Task: estimate the ML-r²SCAN result for non-crystalline Si/Ga-doped SnO2 (20 cation % Si and 4 cation % Ga) (remark: a learned potential made the glass).
Answer: static dielectric constant ε0 12.3

Q: What does ML-HSE give for Mn2Ga3SiO9 [Fmmm]?
A: The predicted energy gap is 1.86 eV.

Q: What does ML-r²SCAN give for the (001) surface of LaAg2Zn2 [I4/mmm]?
A: The work function φ is 3.35 eV.

Q: What does ML-r²SCAN+rVV10 give for ordered KRb0.5Na1.5UTe4 [P1]?
A: The predicted energy gap is 0.55 eV.

Task: estimate the ML-r²SCAN+rVV10 result for non-crystalline (Nb0.56Ta0.44)2O5 (remark: a learned potential made the glass).
Answer: elastic modulus 74 GPa

Task: estimate the ML-r²SCAN+rVV10 result for BL InTeI (remark: this method failed a lab check).
Answer: interfacial work of separation 0.197 J/m^2

Task: estimate the ML-LDA result for the yttrium zirconium carbide YZr2C3 [I4/mmm].
Answer: heat of formation -0.59 eV/atom

Q: What does ML-HSE give for the gadolinium lutetium scandium oxide Gd10Lu3Sc3O24 [P-1]?
A: The predicted energy gap is 5.57 eV.